Estimates, from a fitted model

Columns: ML-estimated band gap energy [eV]; ML-estimated room-temperature thermal conductivity [W/(m K)]
Ta0.11Zr0.5N0.89O1.5 is 3.28 3.24
NaGaSiO4 is 6.16 3.46
BPb1.5Cu4.5BrO7 is 1.76 1.68
aluminum gallium oxide (Al1.6Ga0.4O3) is 7.46 10.9
indium silver mercury oxide (InAgHg2O4) (I-42m) is 1.61 2.60
Tl2Bi3S7I is 1.20 0.52
TaKTe2O7 is 4.03 1.42
P3Ga0.9In0.1 is 1.22 4.17